Li8CeO6 in R-3, (01-12) facet, from the bulk band edges / ML-HSE06 hybrid DFT / ionization energy: 5.34 eV
Sb3AsSe6 in P21/m, (10-2) facet, from the bulk band edges / ML-r2SCAN+rVV10 / ionization energy: 4.89 eV
NaLaO(SO4) in P21/c, (12-1) facet, from the bulk band edges / ML-r2SCAN meta-GGA / ionization energy: 6.74 eV
SrSe2O5 in P21/c, (010) surface, from the bulk band edges / ML-r2SCAN meta-GGA / ionization energy: 6.91 eV